Estimates for ideal, clean interfaces

Task: estimate the estimated r2SCAN+rVV10 result for a ZrSi (010) (Cmcm)/Sr3BiN (110) (Pm-3m) junction (remark: this method failed a lab check: work of separation).
Answer: work of separation 0.8 J/m²

Task: estimate the estimated r2SCAN+rVV10 result for a SrS (100) (Fm-3m)/RbSmS2 (0001) (R-3m) junction.
Answer: work of separation 0.2 J/m²

Task: estimate the estimated r2SCAN+rVV10 result for CoAl (110) on top of AlN (10−10) (wurtzite type) (remark: this method failed its lab check).
Answer: work of separation 2.3 J/m²

Q: What does estimated r2SCAN+rVV10 give for a Co2AlSi2 (01-11) (P-3m1)/BiNbO4 (010) (Pnna) junction (remark: this method failed a lab check: work of separation)?
A: The work of separation is 0.9 J/m².

Task: estimate the estimated r2SCAN+rVV10 result for a Nb5B6 (010) (Cmmm)/CdTe (111)B (F-43m) junction (remark: this method failed a lab check: work of separation).
Answer: work of separation 2.4 J/m²

Task: estimate the estimated r2SCAN+rVV10 result for a CuAu (001) (P4/mmm)/AlInAs2 (112) (P-4m2) [zincblende (110)] junction (remark: this method failed a lab check: work of separation).
Answer: work of separation 1.9 J/m²

Task: estimate the estimated r2SCAN+rVV10 result for Pm-3m TiTc(110) on Pm-3m YbHg(110).
Answer: work of separation 2.7 J/m²

Task: estimate the estimated r2SCAN+rVV10 result for a Pb (100) (Fm-3m)/Pt2Ge3 (100) (Pnma) junction.
Answer: work of separation 1.7 J/m²

Q: What does estimated r2SCAN+rVV10 give for Sn (100) on top of YAlO3 (001) (orthorhombic perovskite type) (remark: this method failed a lab check: a work of adhesion's change between two substrates)?
A: The work of separation is 0.6 J/m².

Q: What does estimated r2SCAN+rVV10 give for a RhSi (100) (P213)/LaBi (100) (Fm-3m) junction?
A: The work of separation is 2 J/m².

Q: What does estimated r2SCAN+rVV10 give for a Ti3O (10-10) (P-31c)/MgCN2 (01-12) (R-3m) junction (remark: this method failed a lab check: work of separation)?
A: The work of separation is 1.2 J/m².

Q: What does estimated r2SCAN+rVV10 give for a HfW2 (100) (Fd-3m)/W (110) (Im-3m) junction?
A: The work of separation is 5.6 J/m².

Task: estimate the estimated r2SCAN+rVV10 result for a NdCd (110) (Pm-3m)/W2B (101) (I4/mcm) junction.
Answer: work of separation 3.3 J/m²

Task: estimate the estimated r2SCAN+rVV10 result for a Sb2Te2Se (0001) (R-3m)/BP (111)B (F-43m) junction.
Answer: work of separation 0.4 J/m²

Task: estimate the estimated r2SCAN+rVV10 result for an AuSn (10-10) (P63/mmc)/Y2BiO2 (103) (I4/mmm) junction.
Answer: work of separation 0.9 J/m²

Q: What does estimated r2SCAN+rVV10 give for a NbPd3 (112) (I4/mmm)/ScSi (001) (Cmcm) junction?
A: The work of separation is 3.1 J/m².

Q: What does estimated r2SCAN+rVV10 give for a ThGe (100) (Fm-3m)/CsPbBr3 (110) (Pm-3m) junction (remark: this method failed a lab check: work of separation)?
A: The work of separation is 0.6 J/m².

Q: What does estimated r2SCAN+rVV10 give for a TiGa3 (001) (I4/mmm)/TiN (100) (Fm-3m) junction?
A: The work of separation is 1.8 J/m².

Task: estimate the estimated r2SCAN+rVV10 result for a Be (0001) (P63/mmc)/BaGeF6 (10-10) (R-3m) junction (remark: this method failed a lab check: work of separation).
Answer: work of separation 0.4 J/m²

Q: What does estimated r2SCAN+rVV10 give for a Ba2NF (10-14) (R-3m)/PrOBr (001) (P4/nmm) junction?
A: The work of separation is 0.4 J/m².

Task: estimate the estimated r2SCAN+rVV10 result for a FeAl6 (001) (Cmcm)/MgB2 (10-10) (P6/mmm) junction.
Answer: work of separation 3.4 J/m²

Q: What does estimated r2SCAN+rVV10 give for a ZrN (100) (Fm-3m)/NbTe4 (110) (P4/mcc) junction?
A: The work of separation is 1 J/m².

Task: estimate the estimated r2SCAN+rVV10 result for a Sr (10-10) (P63/mmc)/HgIn (10-14) (R-3m) junction.
Answer: work of separation 1.8 J/m²

Q: What does estimated r2SCAN+rVV10 give for a Nb3B2 (110) (P4/mbm)/Sr3BiN (110) (Pm-3m) junction (remark: this method failed a lab check: work of separation)?
A: The work of separation is 1.4 J/m².